# Approximate values from a learned model for materials that may not exist (not first-principles results)

[ML-r²SCAN] Ca4PtAg3 (Pm): elastic anisotropy (universal index) = 0.35
[ML-r²SCAN] BaCoGa3 (Pm-3m): elastic anisotropy (universal index) = 1.04
[ML-r2SCAN+U] SrMnTi2O6 (R3): elastic anisotropy (universal index) = 0.54
[ML-r2SCAN+U] CsVP2O7 (P21/c): elastic anisotropy (universal index) = 0.63
[ML-r²SCAN] SrAg2In3 (P6/mmm): elastic anisotropy (universal index) = 0.092
[ML-r²SCAN] Mg2IrPdCu2Al2 (P-4m2): elastic anisotropy (universal index) = 3.5
[ML-r²SCAN] ZrSnSe3 (Pnma): elastic anisotropy (universal index) = 1.54
[ML-r2SCAN+rVV10] CaZnAs (P4/mmm): elastic anisotropy (universal index) = 1.12
[ML-r²SCAN] LaBa9Cu3 (C2/m): elastic anisotropy (universal index) = 0.56
[ML-r²SCAN] HfZn4In3Ni16 (F-43m): elastic anisotropy (universal index) = 0.160
[ML-r²SCAN] Ga2CO (P-1): elastic anisotropy (universal index) = 0.76
[ML-r²SCAN] CaZnIn2Sn (Pm): elastic anisotropy (universal index) = 0.71
[ML-r2SCAN+rVV10] AlZr2Se6 (P1): elastic anisotropy (universal index) = 3.5
[ML-r²SCAN] CaCo2C2 (I4/mmm): elastic anisotropy (universal index) = 2.20
[ML-r²SCAN] BeAlSiH (P3m1): elastic anisotropy (universal index) = 0.79
[ML-r²SCAN] Sc2FeB2 (Cmmm): elastic anisotropy (universal index) = 0.58
[ML-r²SCAN] Pd4AuAlSi (P4/mmm): elastic anisotropy (universal index) = 0.53
[ML-r2SCAN+rVV10] C7H7N2O8La (P-1): elastic anisotropy (universal index) = 4.6
[ML-r2SCAN+U] V5Sb(PO4)6 (P1): elastic anisotropy (universal index) = 0.49
[ML-r²SCAN] TiIn2Si (Cmcm): elastic anisotropy (universal index) = 1.25
[ML-r2SCAN+rVV10] C8H7EuF3K (Pca21): elastic anisotropy (universal index) = 0.71
[ML-r²SCAN] PaAu2In (Fm-3m): elastic anisotropy (universal index) = 0.71
[ML-r²SCAN] Sr4La2HfPaAs2 (C2/m): elastic anisotropy (universal index) = 0.99
[ML-r²SCAN] Sc2Ga5 (P4/mbm): elastic anisotropy (universal index) = 0.273